# Neural-network predictions

RuAl (110)/monolayer SnO junction by ML-r2SCAN+rVV10 with HSE06 band edges (remark: this method failed a lab check) => n-type SBH 1.87 eV
CoSi<sub>2</sub> (111)/monolayer GaTe junction by ML-r2SCAN+rVV10 with HSE06 band edges (remark: this method failed a lab check) => n-type SBH 1.27 eV
monolayer SnO on Cu(100) by ML-r2SCAN+rVV10 with HSE06 band edges (remark: this method failed a lab check) => n-type SBH 1.59 eV
Ag (110)/monolayer α-In<sub>2</sub>Se<sub>3</sub> (octahedral In down) junction by ML-r2SCAN+rVV10 with HSE06 band edges (remark: this method failed a lab check) => n-type SBH -0.57 eV
In (101)/monolayer ZrSe<sub>3</sub> junction by ML-r2SCAN+rVV10 with HSE06 band edges (remark: this method failed a lab check) => n-type SBH 0.36 eV
NiTe<sub>2</sub>/monolayer SnS<sub>2</sub> junction by ML-r2SCAN+rVV10 with HSE06 band edges (remark: this method failed a lab check) => n-type SBH 0.25 eV
Sn (100)/monolayer PbI<sub>2</sub> junction by ML-r2SCAN+rVV10 with HSE06 band edges (remark: this method failed a lab check) => n-type SBH -0.06 eV
In (101)/monolayer Bi<sub>2</sub>Te<sub>3</sub> junction by ML-r2SCAN+rVV10 with HSE06 band edges (remark: this method failed a lab check) => n-type SBH -0.78 eV
Ti<sub>3</sub>C<sub>2</sub>Cl<sub>2</sub>/monolayer BiOBr junction by ML-r2SCAN+rVV10 with HSE06 band edges (remark: this method failed a lab check) => n-type SBH -0.15 eV
In (101)/monolayer HfSe<sub>2</sub> junction by ML-r2SCAN+rVV10 with HSE06 band edges (remark: this method failed a lab check) => n-type SBH 0.18 eV
TiC (100)/monolayer SnSe junction by ML-r2SCAN+rVV10 with HSE06 band edges (remark: this method failed a lab check) => n-type SBH 1.07 eV
NiTe<sub>2</sub>/monolayer PtSe<sub>2</sub> junction by ML-r2SCAN+rVV10 with HSE06 band edges (remark: this method failed a lab check) => n-type SBH 0.68 eV
monolayer PtTe2 on NiSi2(110) by ML-r2SCAN+rVV10 with HSE06 band edges (remark: this method failed a lab check) => n-type SBH 0.80 eV
Td-WTe<sub>2</sub>/monolayer MoSe<sub>2</sub> junction by ML-r2SCAN+rVV10 with HSE06 band edges (remark: this method failed a lab check) => n-type SBH 0.84 eV
monolayer BiOI on Sb(0001) by ML-r2SCAN+rVV10 with HSE06 band edges (remark: this method failed a lab check) => n-type SBH -0.25 eV
Tl (10-10)/monolayer antimonene junction by ML-r2SCAN+rVV10 with HSE06 band edges (remark: this method failed a lab check) => n-type SBH 0.58 eV
Sn (100)/monolayer BiOI junction by ML-r2SCAN+rVV10 with HSE06 band edges (remark: this method failed a lab check) => n-type SBH -0.34 eV
monolayer GaSe on NbN(100) by ML-r2SCAN+rVV10 with HSE06 band edges (remark: this method failed a lab check) => n-type SBH 0.38 eV
Zn (10-10)/monolayer GaTe junction by ML-r2SCAN+rVV10 with HSE06 band edges (remark: this method failed a lab check) => n-type SBH 0.70 eV
VN (100)/monolayer PtS<sub>2</sub> junction by ML-r2SCAN+rVV10 with HSE06 band edges (remark: this method failed a lab check) => n-type SBH 0.65 eV
NiTe<sub>2</sub>/monolayer HfS<sub>2</sub> junction by ML-r2SCAN+rVV10 with HSE06 band edges (remark: this method failed a lab check) => n-type SBH 0.28 eV
ZrSiS/monolayer MoSSe (Se side down) junction by ML-r2SCAN+rVV10 with HSE06 band edges (remark: this method failed a lab check) => n-type SBH 1.25 eV
monolayer ZrSe2 on ZrSiTe by ML-r2SCAN+rVV10 with HSE06 band edges (remark: this method failed a lab check) => n-type SBH 0.28 eV
monolayer PdS2 on TiSe2 by ML-r2SCAN+rVV10 with HSE06 band edges (remark: this method failed a lab check) => n-type SBH 1.34 eV
monolayer HfS2 on Ca2N by ML-r2SCAN+rVV10 with HSE06 band edges (remark: this method failed a lab check) => n-type SBH 0.17 eV
Al (100)/monolayer BiOBr junction by ML-r2SCAN+rVV10 with HSE06 band edges (remark: this method failed a lab check) => n-type SBH -0.30 eV
HfN (100)/monolayer SnS junction by ML-r2SCAN+rVV10 with HSE06 band edges (remark: this method failed a lab check) => n-type SBH 0.52 eV
Ti<sub>3</sub>C<sub>2</sub>Cl<sub>2</sub>/monolayer WSSe (Se side down) junction by ML-r2SCAN+rVV10 with HSE06 band edges (remark: this method failed a lab check) => n-type SBH 1.35 eV
Cr (110)/monolayer SnSe<sub>2</sub> junction by ML-r2SCAN+rVV10 with HSE06 band edges (remark: this method failed a lab check) => n-type SBH 0.53 eV
Hf (0001)/monolayer WSi<sub>2</sub>N<sub>4</sub> junction by ML-r2SCAN+rVV10 with HSE06 band edges (remark: this method failed a lab check) => n-type SBH 0.80 eV
monolayer arsenene on TaSe2 by ML-r2SCAN+rVV10 with HSE06 band edges (remark: this method failed a lab check) => n-type SBH 1.68 eV
Ti (10-11)/monolayer SnS junction by ML-r2SCAN+rVV10 with HSE06 band edges (remark: this method failed a lab check) => n-type SBH 0.85 eV